* SrBe₃B₂H₄O₉ in C2/c: ML-DFT (r2SCAN) cv at 298 K 0.846 kJ/(kg K)
* vanadium boride V₆B in C2/c: ML-DFT (r2SCAN) unscreened plasma energy of the conduction electrons 2.80 eV
* La2CuTiO6 in P-1: ML-DFT (r2SCAN) maximum on-site magnetic moment 0.63 Bohr magnetons
* Cs3AgO2 in Pnnm, at 300 K: ML-r2SCAN+U thermal diffusivity due to phonons 0.55 mm²/s